Approximate values: calculated results with some random noise added.

For S in place of Ge or Si at the interface of Si0.5Ge0.5 on Ge(001) (0.78×10¹⁴ per cm²) (remark: the alloy is an ordered stand-in), the approximate r2SCAN segregation energy (from the interior of Si0.5Ge0.5) is 0.1 eV.
With exchange and correlation described by approximate r2SCAN+rVV10 with HSE06 band edges, the electron barrier from the lower sheet into the upper for a Bi2Te2Se/MgPSe3 van der Waals heterostructure is -1.4 eV.
The approximate r2SCAN metastable transition level above valence band (-1/-2) for a vacant hafnium site next to an interstitial hydrogen atom in m-HfO2 is about 1.00 eV.
For the energy relative to the main interface site (in place of Si, in the interior of Si) for the Si/Si0.75Ge0.25(001) heterostructure with As replacing an interfacial Ge or Si atom (impurity sheet density 1.66×10¹⁴ cm⁻²) (remark: the alloy is an ordered stand-in), the approximate HSE06 value is 0.0 eV.
For the conduction band offset (In0.25Ga0.75As less GaAs) of the interface of In0.25Ga0.75As grown on (001) GaAs, approximate HSE06 yields about -0.2 eV.
With the approximate r2SCAN functional, the segregation energy (from the interior of GaN) for substitutional Zn on the Al or Ga site at the Al0.25Ga0.75N/GaN(0001) heterointerface (impurity sheet density 2.85×10¹⁴ cm⁻²) works out to -0.05 eV.
Q: What is the approximate HSE06 metastable transition level above valence band (0/-1) for C on O's site next to Ti on Ga's site in β-Ga2O3 (C2/m)? A: about 3.12 eV.
For GaAs0.6875P0.3125/GaAs on GaAs(001), approximate HSE06+SOC gives the electron barrier from the first layer into the second as about -0.2 eV.
The approximate HSE06+SOC functional places the hole barrier from the first layer into the second for an AlAs/AlGaAs (68.75% Al) heterostructure, strained to GaAs (001) at -0.11 eV.
Here the conduction offset (film less substrate) for InGaN2(100) [wurtzite (11-20)] on top of Zn3P2(001) is given by approximate r2SCAN+rVV10 with HSE06 band edges as -0.62 eV.
According to approximate r2SCAN, the lowest energy found relative to the nearest pair (charge +2, 4.31 Å apart) for a substitutional fluorine impurity at the oxygen site next to a substitutional germanium impurity at the indium site in bixbyite In2O3 equals about 0.28 eV.
Next is Mg on Si's site next to interstitial O in 4H-SiC (P63mc), where approximate HSE06 puts the transition level above valence band (-1/-2) at 2.29 eV.
Approximate HSE06+SOC | a Ge/GaAsSb (18.75% Sb) heterostructure, strained to Ge (110) | hole barrier from the first layer into the second | about 0.11 eV
Here the segregation energy (from the interior of Ge) for substitutional Al on the Ge site at the GaAs/Ge(110) interface (impurity sheet density 1.46×10¹⁴ cm⁻²) is given by approximate HSE06 as about -0.2 eV.
If approximate HSE06 is used for Cl migration by the interstitial mechanism in C (Fd-3m, diamond-cubic, charge +1), the resulting migration barrier (in all three dimensions) is about 1.3 eV.
The predicted binding energy (positive if they attract) (Fermi level at the host's own trapped hole's level) for a substitutional zirconium impurity at the hafnium site next to a substitutional zirconium impurity at the hafnium site in monoclinic HfO2, using approximate HSE06, is about -0.41 eV.
